All results below come from a machine-learned surrogate that estimates what the named method would give; none is a calculation or measurement. Some random noise has been added.

Density functional theory with ML-predicted DFT-HSE06 puts the binding energy (positive if they attract) (between neutral defects) for Au at an interstitial site next to substitutional S in elemental silicon-I at 1.1 eV.
For a defect pair of cobalt at an interstitial site and niobium at an interstitial site in germanium, the binding energy (positive if they attract) (between neutral defects) at the ML-predicted DFT-HSE06 level of theory is 1.40 eV.
The binding energy (positive if they attract) (between neutral defects) for interstitial Cr next to interstitial Mn in zinc-blende SiGe (F-43m, an ordered alloy), according to ML-predicted DFT-HSE06, is 1.3 eV.
With the ML-predicted DFT-HSE06 functional, the binding energy (positive if they attract) (between neutral defects) for the Ca_Si–S_i complex in silicon works out to 2.16 eV.
The value we adopt for the ML-predicted DFT-HSE06 incremental interstitial binding energy of the defect in diamond cubic Si (Fd-3m) made by adding an interstitial Pd atom to a complex of one vacancy and one Zn on adjoining lattice sites (remark: all defects neutral) is 3.35 eV.
If ML-predicted DFT-HSE06 is used for N at an interstitial site held at the vacancy-centred Ga2V cluster in α-germanium (remark: all defects neutral), the resulting interstitial trapping energy is 4.2 eV.
According to ML-predicted DFT-HSE06, the stepwise interstitial binding energy for an extra W atom between lattice sites held at a complex of one vacancy and two Sn on adjoining lattice sites in Si-I (remark: all defects neutral) equals 2.39 eV.
The ML-predicted DFT-HSE06 value of the binding energy of the complex for neutral pair from neutral constituents (positive = bound) for a manganese interstitial defect next to a niobium interstitial defect in zinc-blende GeSi (ordered alloy phase) is about 1.4 eV.
We consider the complex formed by Na at an interstitial site and Pt at an interstitial site (Na(i)–Pt(i)) in silicon, for which the ML-predicted DFT-HSE06 complex binding energy (energy cost of separating the pair) for neutral defects is 1.6 eV.
Turning to a dopant-vacancy complex of composition Se2Zn2V in diamond cubic Si, the ML-predicted DFT-HSE06 total binding energy (fully separated minus clustered, neutral charge states throughout) amounts to 8.8 eV.
Estimated total binding energy (neutral cluster relative to all its separate neutral parts, positive if bound) for a cluster of two As and one N substituted next to a vacancy in germanium (ML-predicted DFT-HSE06): 5.00 eV.
Result for an extra Ti atom between lattice sites added to a monovacancy with two Zn substituted in its first shell in germanium (Ge), ML-predicted DFT-HSE06 level, capture energy (drop in energy on adding one neutral interstitial to the neutral cluster): 2.3 eV.
